Throughout this document, values are a machine-learned model's estimates of what the named functional would produce, not calculations or measurements. Some random noise has been added.

For the Nb(110)/MgF2(101) (rutile structure) interface with P at a coverage of 2/3 ML (remark: not checked against measurements), the ML-r2SCAN work of separation (relaxed separated slabs minus the joined interface, per unit area, with the impurity on its preferred side) is 0.1 J/m2.
ML-r2SCAN interfacial segregation energy for a single Hf interstitial at an interface site in the Pd (fcc)/Si(111) stack (remark: an idealized interface): -2.08 eV.
Using ML-HSE06, we find that the neutral-state binding energy for the Cu-on-Ge substitution immediately neighbouring the N-on-Ge substitution in Ge is 1.5 eV.
For an interface between amorphous La0.8Si0.2O1.6 and Si(001) containing an interstitial Hf atom (remark: an idealized interface; a learned potential made the glass), we find the ML-r2SCAN dopant segregation energy to be -0.5 eV.
At the ML-HSE06 level, the binding energy for the W interstitial trapped at an empty Zn lattice site in zinc-blende ZnSe (remark: all defects neutral) is 4.3 eV.
The ML-r2SCAN number for the interface segregation energy (lowest-energy interface site minus semiconductor bulk site) of an interstitial Pt atom at the interface of Si(111) with an overlayer of ScZn12 (remark: an idealized interface) is about -1.65 eV.
The ML-HSE06 prediction for the defect-defect binding energy of an extra Ta atom between lattice sites and the Sb_Se substitutional defect in adjacent positions in the ZnSe (F-43m) lattice (remark: all defects neutral) is 2.60 eV.
We consider Pd(111) in contact with wurtzite-type BeO(10-10) across an interface containing 8.5 atoms of Al per square nanometre (remark: not checked against measurements), for which the ML-r2SCAN work of separation (relaxed, with the impurity staying on whichever surface gives the lower energy) is about 0.4 J/m2.
